Formula  Space group  Functional  Result
CsVP2O7  P21/c, no. 14  ML-r2SCAN+U shifted to the HSE06 gap  refractive-index anisotropy at 589 nm 0.051
Ca4Sn5Ge2  P2/m, no. 10  ML-r2SCAN meta-GGA  cohesive energy E_c 3.47 eV per atom
Ba2S3  I41md  ML-r2SCAN+rVV10 and r2SCAN  stiffness coefficient c13 28 GPa
TiMnH  P4/nmm  ML-r2SCAN meta-GGA  average interband dielectric loss factor ε″ over the 800–2500 nm band 30.7